Machine-learning estimates, not calculations

The Br_O-Si_Hf complex in monoclinic HfO2 was studied in ML-predicted HSE06, where its pair binding energy for a Fermi level at the conduction band's bottom equals 0.83 eV.
Within ML-predicted HSE06, a single Cl interstitial directly beside the Fe_i defect in C (Fd-3m) is found to have a charge-neutral pair binding energy of 2.3 eV.
Within ML-predicted HSE06, a Lu_Si substitution paired with a K atom at an interstitial site in β-SiC is found to have a binding energy when E_F lies at the conduction band's bottom of 0.79 eV.
As at an Y site next to Hf on the Y site in cubic Y2O3 (Ia-3) was studied in estimated HSE06, where its binding energy associated with As_Y(-3) + Hf_Y(0) → As_Y–Hf_Y(-3) equals 1.26 eV.